{"compound": "Sr2GaPN4", "space_group": "Pmn2_1", "system": "(101) surface plane, from the bulk band edges", "method": "ML-DFT-r2SCAN", "ionization potential [eV]": 2.4}
{"compound": "Ca4Gd3V4GaF24", "space_group": "P312", "method": "ML-DFT-HSE06", "optical permittivity ε_opt": 2.4}
{"compound": "Zr3PaMn8", "space_group": "Cm", "method": "ML-DFT-r2SCAN", "modulus of rigidity [GPa]": 69}
{"compound": "Mg4Sn4Sb3As3P2", "space_group": "P-1", "system": "(10-1) surface plane", "method": "ML-DFT-r2SCAN", "surface energy γ [J/m^2]": 0.5}